Machine-learning estimates, not calculations

At the ML-HSE06 level, an extra Cu atom between lattice sites immediately neighbouring a single Cu interstitial in polar orthorhombic HfO2 in Pca21 shows a fixed-charge binding energy (q = 0) of 0.87 eV. According to estimated HSE06, Ca substituting for Ga in the first coordination shell of Cu at a site normally held by Ga in wurtzite GaN in P63mc has a charge-conserving binding energy for Ca_Ga(-1) + Cu_Ga(-2) → Ca_Ga–Cu_Ga(-3) of -0.83 eV. At the ML-predicted HSE06 level, Co at an interstitial site as a nearest neighbour of the Si monovacancy in 4H-SiC in P63mc shows a binding energy (positive if they attract) (between neutral defects) of 4.65 eV.